Estimates for ideal, clean interfaces

* Ag(001)/Ga$_{2}$O$_{3}$(11−20) (corundum structure) interface: surrogate r2SCAN+rVV10 (remark: this method failed a lab check: a work of adhesion's change between two substrates) separation work 1.09 J m⁻²
* Cmc2$_{1}$ Si$_{2}$N$_{2}$O(010)/R-3m TlBiTe$_{2}$(10-14) interface: surrogate r2SCAN+rVV10 ideal work of separation (W$_{sep}$) 1.21 J m⁻²
* Fd-3m Bi$_{2}$Sn$_{2}$O$_{7}$(110)/F-43m ScNiSb(110) interface: surrogate r2SCAN+rVV10 ideal work of separation (W$_{sep}$) 1.54 J m⁻²
* Fm-3m Na2O(111) on P63/mmc GaSe(0001): surrogate r2SCAN+rVV10 ideal work of separation (W$_{sep}$) 0.29 J m⁻²
* I4/mcm Fe$_{2}$B(101)/I4/mcm Ta$_{2}$Ni(101) interface: surrogate r2SCAN+rVV10 ideal work of separation (W$_{sep}$) 5.06 J m⁻²
* I4/mcm Pt$_{3}$Ge(211)/P6$_{3}$/mmc Tm(10-10) interface: surrogate r2SCAN+rVV10 ideal work of separation (W$_{sep}$) 4.64 J m⁻²
* Pm-3m PrCd(110)/Pmmn CuTe(001) interface: surrogate r2SCAN+rVV10 ideal work of separation (W$_{sep}$) 1.34 J m⁻²
* Pm-3m ThTe(111)/P4$_{1}$2$_{1}$2 Ti$_{5}$Si$_{4}$(001) interface: surrogate r2SCAN+rVV10 ideal work of separation (W$_{sep}$) 2.96 J m⁻²
* P4/mmm CuAu(101)/P-62m TaN(11-20) interface: surrogate r2SCAN+rVV10 ideal work of separation (W$_{sep}$) 1.93 J m⁻²
* Al(111)/Ni$_{2}$Si(210) (Co2Si structure) interface: surrogate r2SCAN+rVV10 (remark: this method has passed no lab check, and failed one on pairs that react) separation work 2.98 J m⁻²
* Pm-3m HfIr$_{3}$(111)/I4/mcm CuAl$_{2}$(110) interface: surrogate r2SCAN+rVV10 ideal work of separation (W$_{sep}$) 4.79 J m⁻²
* Cmce Ga(111)/Cmcm DyCl$_{3}$(010) interface: surrogate r2SCAN+rVV10 (remark: this method failed a lab check: work of separation) ideal work of separation (W$_{sep}$) 0.37 J m⁻²
* Pd(001)/SrO(110) (rock salt structure) interface: surrogate r2SCAN+rVV10 (remark: this method failed a lab check: a work of adhesion's change between two substrates) separation work 1.57 J m⁻²
* LaMg3 (100) [Fm-3m]/BaSnF6 (10-10) [R-3] interface: surrogate r2SCAN+rVV10 (remark: this method failed a lab check: work of separation) ideal work of separation (W$_{sep}$) 2.16 J m⁻²
* Pnma CaZrO$_{3}$(010)/F-43m AlAs(100) interface: surrogate r2SCAN+rVV10 ideal work of separation (W$_{sep}$) 1.84 J m⁻²
* I4/mmm NbPd$_{3}$(001)/Pnma SrRuO$_{3}$(010) interface: surrogate r2SCAN+rVV10 ideal work of separation (W$_{sep}$) 4.3 J m⁻²